Q: What does ML-r2SCAN give for monoclinic Zr-Ti-Co-Zn compound Zr2Ti5Co2Zn [P2_1/m]?
A: The crystal binding energy relative to isolated atoms is 4.8 eV atom⁻¹.

Task: estimate the ML-r2SCAN result for tetragonal Cl4Cs2F2Os [I4/mmm].
Answer: optical refractive index 1.7

Task: estimate the ML-r2SCAN result for Ca3Zr4Pb2 [P-62m].
Answer: solar absorptance of an opaque sample 47 %

Task: estimate the ML-r2SCAN+SOC result for rhombohedral Cs4LaAc3S8 (cesium lanthanum actinium sulfide) [R-3m].
Answer: conduction-electron spin splitting 0 meV